Within ML-r²SCAN, V-doped Pt at 550 K is found to have a free energy of segregation to grain boundaries of 0.0 eV.

Ba in Ru at 400 K was studied in ML-r²SCAN, where its free energy of segregation to grain boundaries equals -1.9 eV.

Within ML-r²SCAN, K in an hcp Co matrix (T = 600 K) is found to have a free energy of segregation to grain boundaries of -1.7 eV.

Y in Ta at 650 K was studied in ML-r²SCAN, where its free energy of segregation to grain boundaries equals -1.0 eV.

Tl-doped Ag at 850 K was studied in ML-r²SCAN, where its free energy of segregation to grain boundaries equals -0.2 eV.

H-doped Al at 600 K was studied in ML-r²SCAN, where its free energy of segregation to grain boundaries equals -0.2 eV.

Sc in Cu at 900 K was studied in ML-r²SCAN, where its free energy of segregation to grain boundaries equals -0.8 eV.

Zr-doped Rh at 600 K was studied in ML-r²SCAN, where its free energy of segregation to grain boundaries equals -0.6 eV.

Na-doped Al at 900 K was studied in ML-r²SCAN, where its free energy of segregation to grain boundaries equals -0.8 eV.

Within ML-r²SCAN, Sn in Al at 500 K is found to have a free energy of segregation to grain boundaries of -0.7 eV.

Within ML-r²SCAN, Al-doped Rh at 800 K is found to have a free energy of segregation to grain boundaries of -0.2 eV.

S in Al at 450 K was studied in ML-r²SCAN, where its free energy of segregation to grain boundaries equals -1.1 eV.

Within ML-r²SCAN, Hg-doped Ta at 850 K is found to have a free energy of segregation to grain boundaries of -0.5 eV.

Hg in Ir at 700 K was studied in ML-r²SCAN, where its free energy of segregation to grain boundaries equals -1.0 eV.

Sr-doped Ag at 550 K was studied in ML-r²SCAN, where its free energy of segregation to grain boundaries equals -0.9 eV.

Within ML-r²SCAN, Tc-doped Ti at 450 K is found to have a free energy of segregation to grain boundaries of -0.4 eV.